Estimates from a network trained on simulations for materials that may not exist (not first-principles results):

When the ZnO(000-1)/Be interface is calculated with ML-r²SCAN, the interfacial energy γ is -4.40 J/m².
We ran ML-r²SCAN on the BAs(001)/RhPb interface and found that its interfacial energy γ is 0.45 J/m².
When the 4H-SiC(000-1)/Fe3Si interface is calculated with ML-r²SCAN, the interfacial energy γ is 2.85 J/m².
When Mo3Os on GaN(000-1) is calculated with ML-r²SCAN, the interfacial energy γ is 1.79 J/m².
When the GaN(10-10)/ScSb interface is calculated with ML-r²SCAN, the interfacial energy γ is 0.37 J/m².
When the c-BN(110)/NiSb interface is calculated with ML-r²SCAN, the interfacial energy γ is 3.73 J/m².
When the ZnTe(110)/CuS2 interface is calculated with ML-r²SCAN, the interfacial energy γ is 0.15 J/m².
When Rh3Se8 on Si(001), with segregated Hf is calculated with ML-r²SCAN, the interfacial energy γ is 0.28 J/m².
When the AlGaN2(000-1)/ScGa2 interface is calculated with ML-r²SCAN, the interfacial energy γ is 0.56 J/m².
When the In2AsP(001)/CaSi interface is calculated with ML-r²SCAN, the interfacial energy γ is -0.57 J/m².
When Ni3Sn4 on Ga2AsP(110) is calculated with ML-r²SCAN, the interfacial energy γ is 0.91 J/m².
We ran ML-r²SCAN on the 6H-SiC(0001)/Pd2Ge interface and found that its interfacial energy γ is 1.58 J/m².